Machine-learning estimates, not calculations

We ran ML-predicted HSE06 on Hf substituting for Ga directly beside a single C atom replacing N in wurtzite GaN in P63mc and found that its binding energy evaluated at the conduction band's bottom is 0.5 eV.